Estimated by a model fitted to DFT

surrogate r2SCAN+rVV10 run on C2/m AlNbO4(20-1) on Fm-3m MgSe(100) finished: work of separation = 0.75 J/m²
surrogate r2SCAN+rVV10 run on Pm-3m FeRh(100) on P213 OsSi(100) (remark: this method failed a lab check: work of separation) finished: work of separation = 4.48 J/m²
surrogate r2SCAN+rVV10 run on hexagonal Dy (0001)/cubic HfO2 (111) (remark: this method failed a lab check: work of separation) finished: work of separation = 2.1 J/m²
surrogate r2SCAN+rVV10 run on Fm-3m LuS(100) on Pnma Ru4Si3(001) finished: work of separation = 2.35 J/m²
surrogate r2SCAN+rVV10 run on hexagonal Cr2AlC (0001)/orthorhombic RbO (001) (remark: this method failed a lab check: work of separation) finished: work of separation = 0.63 J/m²
surrogate r2SCAN+rVV10 run on orthorhombic Ir3Si4 (100)/orthorhombic PtGe2 (110) finished: work of separation = 2.1 J/m²
surrogate r2SCAN+rVV10 run on P6/mmm YCo5(10-10) on P42/mmc PtS(112) (remark: this method failed a lab check: work of separation) finished: work of separation = 3.52 J/m²
surrogate r2SCAN+rVV10 run on hexagonal MoN (11-20)/trigonal Ti2O (10-10) finished: work of separation = 5.34 J/m²
surrogate r2SCAN+rVV10 run on hexagonal Ti2AlC (0001)/cubic ScAs (100) finished: work of separation = 3.17 J/m²
surrogate r2SCAN+rVV10 run on inverse perovskite K3AuO (100)/rhombohedral BaSnF6 (10-10) finished: work of separation = 0.48 J/m²
surrogate r2SCAN+rVV10 run on tetragonal KAgO (101)/trigonal SiO2 (10-10) finished: work of separation = 1.91 J/m²
surrogate r2SCAN+rVV10 run on body-centered cubic Nb (110)/rhombohedral LaAlO3 (0001) (remark: this method failed a lab check: work of separation) finished: work of separation = 1.51 J/m²
surrogate r2SCAN+rVV10 run on cubic ZrMo2 (100)/cubic LaSb (100) finished: work of separation = 2.18 J/m²
surrogate r2SCAN+rVV10 run on I4/mmm SrGa4(103) on Fm-3m TbTe(100) finished: work of separation = 0.99 J/m²
surrogate r2SCAN+rVV10 run on cubic CoAl (110)/tetragonal Cu2CdSiTe4 (110) (remark: this method failed a lab check: work of separation) finished: work of separation = 1.36 J/m²
surrogate r2SCAN+rVV10 run on P63/mmc Cr2AlC(0001) on R-3 ZnGeO3(0001) (remark: this method failed a lab check: work of separation) finished: work of separation = 2.42 J/m²
surrogate r2SCAN+rVV10 run on Mg (0001)/K-terminated KMgF3 (001) (cubic perovskite type) stack (remark: this method failed a lab check: a work of adhesion's change between two substrates) finished: work of separation = 0.24 J/m²
surrogate r2SCAN+rVV10 run on C2/m TaTe2(20-1) on Pm-3m LaSn3(100) finished: work of separation = 1.09 J/m²
surrogate r2SCAN+rVV10 run on Ta(110) on CaSnO3(001) (orthorhombic perovskite structure) (remark: this method failed a lab check: a work of adhesion's change between two substrates) finished: work of separation = 4.23 J/m²
surrogate r2SCAN+rVV10 run on I4/mmm HfH2(112) on P3121 GaPO4(0001) (remark: this method failed a lab check: work of separation) finished: work of separation = 2.9 J/m²
surrogate r2SCAN+rVV10 run on P4/mmm MnIr(110) on F-43m ZnS(110) (remark: this method failed a lab check: work of separation) finished: work of separation = 1.83 J/m²
surrogate r2SCAN+rVV10 run on monoclinic TiS3 (001)/monoclinic Ba3As14 (010) finished: work of separation = 0.21 J/m²
surrogate r2SCAN+rVV10 run on orthorhombic Sr2SnS4 (100)/orthorhombic GeAsSe (001) finished: work of separation = 0.28 J/m²
surrogate r2SCAN+rVV10 run on polar orthorhombic ZrO2 (100)/tetragonal BaS3 (001) finished: work of separation = 0.58 J/m²
surrogate r2SCAN+rVV10 run on Pnnm PtGe2(101) on Pnnm PtO2(110) (remark: this method failed a lab check: work of separation) finished: work of separation = 2.32 J/m²
surrogate r2SCAN+rVV10 run on monoclinic Pt3Si (11-1)/cubic NaF (100) (remark: this method failed a lab check: work of separation) finished: work of separation = 0.46 J/m²
surrogate r2SCAN+rVV10 run on cubic NiMnSb (100)/cubic ScPd3 (111) finished: work of separation = 3.11 J/m²
surrogate r2SCAN+rVV10 run on orthorhombic CoAsS (010)/tetragonal SnF4 (001) finished: work of separation = 0.64 J/m²
surrogate r2SCAN+rVV10 run on tetragonal FePd (101)/tetragonal Pt2Si (112) finished: work of separation = 3.06 J/m²
surrogate r2SCAN+rVV10 run on tetragonal Mo3B2 (110)/orthorhombic RbO (011) (remark: this method failed a lab check: work of separation) finished: work of separation = 0.73 J/m²
surrogate r2SCAN+rVV10 run on cubic Mo3Si (110)/skutterudite IrSb3 (110) (remark: this method failed a lab check: work of separation) finished: work of separation = 3.34 J/m²
surrogate r2SCAN+rVV10 run on cubic TiRu (100)/tetragonal GeO2 (100) (remark: this method failed a lab check: work of separation) finished: work of separation = 4.4 J/m²